Estimates, from a fitted model

# ML-estimated characteristic Debye temperature [K]; ML-estimated thermal conductivity λ [W/(m K)]; ML-estimated highest phonon frequency [cm⁻¹]; ML-estimated melting point [kelvin]
Ti0.96V0.21Cr1.58Ru0.25: 465, 25.3, 384, 1796
tetragonal Pt12P5 (space group I4/m): 203, 10.8, 392, 1379
HfSbRh: 297, 9.6, 203, 2031
LuSi2Pt3: 268, 9.7, 396, 1800
orthorhombic TaCoGe (space group Pnma): 408, 5.8, 326, 1897
LiGe3: 320, 22.9, 339, 710
FSi2 (space group P6/mmm): 420, 11.0, 539, 926
tetragonal Y2FeNi4Pb2 (space group I4/mmm): 238, 10.4, 236, 1308